Output of a DFT surrogate for real and hypothetical materials (not first-principles results).

| Compound | Space group | System | Method | Remark | Result |
|---|---|---|---|---|---|
| ZnZrBr6 | C2/c | - | ML-HSE | - | estimated bandgap energy 3.56 eV |
| As2Se2S | C2/m | interstitial H | an ML model of the study of a defect (r2SCAN+rVV10, against HSE06's band edges) | further charges may be stable | energy of formation of the defect with the Fermi energy at the gap centre, in the growth limit that favours it 1.10 eV |
| KGaSCl2 | Immm | (101) surface | ML-r²SCAN | - | E_vac − E_VBM 6.26 eV |
| Sr3TaAs3Te | Pnma | - | ML-r2SCAN and r2SCAN+rVV10 | - | ε(0) 11.6 |
| C3 La12 Sn5 Zr3 | P1, No. 1 | - | ML-HSE | - | estimated bandgap energy 0.00 eV |
| a-SiO₂/(Sr,Cs)O_x/a-HfO₂ (Sr:Cs = 75:25 in the interlayer) | - | - | ML-r²SCAN | a learned potential made the glass; this method failed a lab check; the HfO2 is largely crystalline | ΔVt -1.440 V |
| O4 Os1 Rb4 | C2/m, No. 12 | point defect V_{Rb}⁰, under rubidium-rich conditions | ML-r²SCAN | - | formation energy E_f 1.58 eV |
| alpha-Al | - | isolated Si impurity | ML-r²SCAN | - | E_sol relative to the pure solute element 0.66 eV |